Calculated results with some random noise added

Calculations on a V_Zr-Ta_Hf pair in HfZrO₄ (Pc, #7) (ordered alloy) with approximate HSE06 (remark: the host may rearrange around Ta_Hf–v_Zr(0); Ta_Hf–v_Zr can rearrange into a lower defect) yield an Ec − ε(0/1−) of 3.43 eV. Calculations on a Zr_Al-Hf_Al pair in alpha-Al₂O₃ (R3̄c, #167) with approximate HSE06 (remark: some electrons of Hf_Al–Zr_Al(-3) may be the host's own) yield an Ec − ε(2−/3−) of 0.16 eV. Calculations on B on C's site next to Ge on Si's site in 4H-SiC (P63mc) with approximate HSE06 yield an Ec − ε(1+/0) of 3.2 eV. With approximate HSE06, we obtain for a La_Hf-F_O pair in zircon-type HfSiO₄ an Ec − ε(1+/0) of 7.37 eV. With approximate HSE06, we obtain for a V_S-N_S pair in 2H-MoS₂ (P6₃/mmc, #194) (remark: N_S–v_S(-2) has its parts in two layers; at or just beyond a band edge in HSE06) an Ec − ε(1−/2−) of 0.88 eV. Calculations on F on O's site next to a vacancy of Si in Si2N2O (Cmc21) with approximate HSE06 (remark: F_O–v_Si(-3) may not be converged) yield an Ec − ε(2−/3−) of 2.99 eV.